Task: estimate the ML-DFT-r2SCAN result for TlHfAcS5(210) (space group Pcca).
Answer: ionization potential 5.6 eV